# Approximate values from a learned model for real and hypothetical materials

Al₃C₄ (P6₃/mmc) by ML-r2SCAN meta-GGA → shear modulus 95 GPa
MoSSe monolayer (Se side down)/ZrSiSe interface by ML-r2SCAN+rVV10 → unrelaxed work of separation 0.30 J/m²
ordered CaSi₀.₅Ge₁.₅MoN₂O₅ (C2) by ML-r2SCAN meta-GGA → estimated band gap 2.63 eV
Ga₀.₄₃Se₀.₅₇ glass by ML-HSE06 hybrid DFT (remark: a learned potential made the glass) → estimated gap without tail states 2.58 eV